Q: What does ML-r2SCAN+rVV10 give for monoclinic ScTlGa$_{3}$CuTe$_{3}$I$_{27}$ (C2/m, monoclinic)?
A: The predicted bandgap is 0.5 eV.

Q: What does ML-r²SCAN give for monoclinic ZrBe$_{6}$SiSn$_{2}$N$_{8}$ (Cm, monoclinic)?
A: The predicted bandgap is 1.2 eV.

Task: estimate the ML-r2SCAN+rVV10 result for InBi4Te7 (P-3m1).
Answer: predicted bandgap 0.0 eV

Task: estimate the ML-r²SCAN result for hexagonal LiNbMoB$_{6}$ (P6$_{3}$/mmc, hexagonal).
Answer: predicted bandgap 0.0 eV

Q: What does ML-r²SCAN give for trigonal Mg$_{7}$Cr$_{5}$Ti$_{6}$S$_{24}$ (P$\bar{3}$m1, trigonal)?
A: The predicted bandgap is 0.0 eV.

Q: What does ML-r2SCAN+rVV10 give for Na2Mg2OS2 (I4/mmm)?
A: The predicted bandgap is 3.9 eV.

Task: estimate the ML-r2SCAN+rVV10 result for cubic CsNa$_{2}$As (Fm$\bar{3}$m, cubic).
Answer: predicted bandgap 1.2 eV

Q: What does ML-r2SCAN+rVV10 give for Au2TeO (Cm)?
A: The predicted bandgap is 0.0 eV.